- Zr5Ga (Immm): ML-r2SCAN plasma frequency 3.3 eV
- Zr7Zn4Si2HgPd2 (P-6m2): ML-r2SCAN plasma frequency 2.3 eV
- Hf5AsSeS (P63/mmc): ML-r2SCAN plasma frequency 2.9 eV
- Pt8BiTe2 (Cm): ML-r2SCAN plasma frequency 2.9 eV
- Mg2Mn3Ge2Pd5Au2 (F-43m): ML-r2SCAN plasma frequency 5.1 eV
- HfCu2Zn10 (Fmmm): ML-r2SCAN plasma frequency 5.1 eV
- SbPdS4 (R-3m): ML-r²SCAN+rVV10 plasma frequency 2.5 eV
- RbMo26Bi4 (P4/mmm): ML-r2SCAN plasma frequency 3.5 eV
- RhPtAs (P-62m): ML-r2SCAN plasma frequency 3.0 eV
- Cr3AsS2 (C2/c): ML-r²SCAN+rVV10 plasma frequency 2.3 eV
- Pr2Pt3Al5 (Cmc2_1): ML-r2SCAN plasma frequency 3.0 eV
- BaAg3Sn2 (C2/m): ML-r2SCAN plasma frequency 3.6 eV
- Li2Ni3In2 (R-3m): ML-r2SCAN plasma frequency 5.0 eV
- Pt7MoN16 (R-3): ML-r2SCAN plasma frequency 2.6 eV
- Ta3FeRu2 (Cmmm): ML-r2SCAN plasma frequency 3.7 eV
- Cs8Pd2O (C2/m): ML-r²SCAN+rVV10 plasma frequency 1.4 eV
- Nb3Ni (Pm-3n): ML-r2SCAN plasma frequency 3.2 eV
- Ba2Mg2Ga3Pt (I4_1/amd): ML-r2SCAN plasma frequency 2.8 eV
- La3Rh4Al2 (C2/m): ML-r2SCAN plasma frequency 3.1 eV
- Ba2PdAl3 (R-3m): ML-r2SCAN plasma frequency 4.4 eV
- Ti8IrSn2 (Immm): ML-r2SCAN plasma frequency 1.7 eV
- Nb14WAu (Cmmm): ML-r2SCAN plasma frequency 5.4 eV
- La4YZnP2 (Cmcm): ML-r²SCAN, from the Fermi surface mean plasma frequency 1.8 eV
- Cs3PdPb4 (Pmmn): ML-r2SCAN plasma frequency 1.9 eV